Estimated by a model fitted to DFT

1. zinc-blende GaSb in F-43m, F on Sb's site next to P on Ga's site: ML-HSE06 energy gain upon F_Sb(0) + P_Ga(+2) → F_Sb–P_Ga(+2) 1.06 eV